Estimates from a network trained on simulations for materials that may not exist

[ML-r²SCAN+rVV10 with HSE06 band edges] film of Zn (0001) on PbWO₄ (101): n-type Schottky barrier height = 1.79 eV
[ML-r²SCAN+rVV10 with HSE06 band edges] Ti(0001) on CaTiO3(001) (orthorhombic perovskite structure): n-type Schottky barrier height = -0.03 eV
[ML-r²SCAN+rVV10 with HSE06 band edges] Cu(111) on ZnTiO3(0001) (ilmenite structure): n-type Schottky barrier height = 2.17 eV
[ML-r²SCAN+rVV10 with HSE06 band edges] film of In (101) on Ca-terminated CaSnO₃ (010): n-type Schottky barrier height = 0.37 eV
[ML-r²SCAN+rVV10 with HSE06 band edges] film of CoAl (110) on SrSnO₃ (001): n-type Schottky barrier height = 0.04 eV
[ML-r²SCAN+rVV10 with HSE06 band edges] Ni(001) on LaAlO3(11−20) (rhombohedral perovskite structure): n-type Schottky barrier height = 1.64 eV
[ML-r²SCAN+rVV10 with HSE06 band edges] film of Sb (0001) on ThO₂ (111): n-type Schottky barrier height = 3.39 eV
[ML-r²SCAN+rVV10 with HSE06 band edges] film of Fe (110) on MgO (001): n-type Schottky barrier height = 3.21 eV